Estimated by a model fitted to DFT

{"formula": "gallium nitride (GaN)", "case": "interstitial Ru (Ru_i) diffusion, neutral", "xc": "surrogate r²SCAN", "migration barrier [eV]": 1.62}
{"formula": "zircon-type hafnium silicate", "case": "La_Hf-N_O associate", "xc": "estimated HSE", "binding energy (positive if bound) for La_Hf (q = -1) + N_O (q = -1) ⇌ (La_Hf-N_O) (q = -2) [eV]": -0.7}